Estimates for ideal, clean interfaces

Crystal & Method & Remark & Interfacial work of separation [J/m^2] \\
\hline
orthorhombic FeAs2(001) covered by hexagonal Sc2O2S(0001) & estimated r2SCAN+rVV10 & - & 0.85 \\
cubic Al(110) covered by orthorhombic Co2Si(001) & estimated r2SCAN+rVV10 & - & 3.59 \\
cubic Dy2O3(110) covered by rhombohedral Ga7Te10(01-12) & estimated r2SCAN+rVV10 & - & 0.71 \\
orthorhombic Zn2SnO4(100) [spinel (110)] covered by cubic TiRe(110) & estimated r2SCAN+rVV10 & this method failed a lab check: work of separation & 2.87 \\
orthorhombic BaPd(010) covered by hexagonal Co(10-11) & estimated r2SCAN+rVV10 & - & 1.78 \\
hexagonal Co(10-10) covered by cubic YPd3(100) & estimated r2SCAN+rVV10 & - & 3.4 \\
orthorhombic CrB(111) covered by cubic YPt3(100) & estimated r2SCAN+rVV10 & - & 4.1 \\
trigonal SrZn2P2(10-11) covered by tetragonal CuAlSe2(110) & estimated r2SCAN+rVV10 & - & 0.54 \\
cubic InP(110) covered by cubic AcH2(111) & estimated r2SCAN+rVV10 & this method failed a lab check: work of separation & 1.25 \\
I4/m Ba2CaWO6(110) on Pm-3m RbGeI3(100) & estimated r2SCAN+rVV10 & - & 0.86 \\
trigonal Sc2C(01-11) covered by hexagonal ThNi2(10-11) & estimated r2SCAN+rVV10 & - & 2.36 \\
tetragonal CuAu(110) covered by cubic Rh(100) & estimated r2SCAN+rVV10 & - & 4.14 \\
hexagonal LiPd(0001) covered by hexagonal AuSn(10-10) & estimated r2SCAN+rVV10 & - & 2.02 \\
NiAl(110) bonded to KTaO3(110) & estimated r2SCAN+rVV10 & this method failed a lab check: a work of adhesion's change between two substrates & 0.91 \\
cubic BP(100) covered by trigonal CdAs2O6(10-10) & estimated r2SCAN+rVV10 & - & 3.17 \\
Pm-3m MgPd(111) on Pnma Sb2S3(100) & estimated r2SCAN+rVV10 & this method failed a lab check: work of separation & 1.55 \\